These calculated values have been blurred a little, so none is exact

crystal  space group  system  functional  remark  result
alpha-gallium nitride  -  B–H complex (B_Ga–H_i)  approximate hybrid DFT (HSE06)  -  binding energy (positive if they attract) (B_Ga(0) + H_i(+1) → B_Ga–H_i(+1)) 1.72 eV
4H-SiC  P63mc  N on C's site next to a vacancy of Si  approximate hybrid DFT (HSE06)  N_C–v_Si can rearrange into a lower defect; v_Si can rearrange into a lower defect  binding energy (positive if they attract) (N_C(+1) + v_Si(-1) → N_C–v_Si(0)) 2.22 eV
diamond (carbon)  -  Mg–Si complex (Mg_C–Si_C)  approximate hybrid DFT (HSE06)  -  binding energy (positive if they attract) (Mg_C(-1) + Si_C(0) → Mg_C–Si_C(-1)) 0.56 eV
monoclinic HfO2  P21/c  Mg on Hf's site next to Sc on Hf's site  approximate hybrid DFT (HSE06)  the host may rearrange around Mg_Hf–Sc_Hf(+2); the host may rearrange around Mg_Hf(+1); the host may rearrange around Sc_Hf(+1)  binding energy (positive if they attract) (Mg_Hf(+1) + Sc_Hf(+1) → Mg_Hf–Sc_Hf(+2)) 0.98 eV
alpha-alumina  -  Ga–Mg complex (Ga_Al–Mg_Al)  approximate hybrid DFT (HSE06)  -  binding energy (positive if they attract) (Ga_Al(0) + Mg_Al(+1) → Ga_Al–Mg_Al(+1)) 0.3 eV
wurtzite aluminum nitride  -  Li–Si complex (Li_Al–Si_Al)  approximate hybrid DFT (HSE06)  -  binding energy (positive if they attract) (Li_Al(-1) + Si_Al(+1) → Li_Al–Si_Al(0)) 0.61 eV
β-silicon nitride  -  C–H complex (C_Si–H_i)  approximate hybrid DFT (HSE06)  -  binding energy (positive if they attract) (C_Si(0) + H_i(+1) → C_Si–H_i(+1)) 1.1 eV
InGaZnO4 (IGZO)  P2/m, #10  Li–H complex (Li_Zn–H_i), compositionally ordered alloy  approximate hybrid DFT (HSE06)  -  binding energy (positive if they attract) (Li_Zn(-1) + H_i(+1) → Li_Zn–H_i(0)) 0.75 eV
HfZrO4 (HZO)  Pc, #7  Al–Y complex (Al_Zr–Y_Hf), compositionally ordered alloy  approximate hybrid DFT (HSE06)  the host may rearrange around Al_Zr–Y_Hf(+1); the host may rearrange around Al_Zr(+1)  binding energy (positive if they attract) (Al_Zr(+1) + Y_Hf(0) → Al_Zr–Y_Hf(+1)) 1.61 eV
baddeleyite (zirconia)  -  Al–vacancy complex (Al_Zr–V_O)  approximate hybrid DFT (HSE06)  -  binding energy (positive if they attract) (Al_Zr(0) + v_O(+2) → Al_Zr–v_O(+2)) 0.85 eV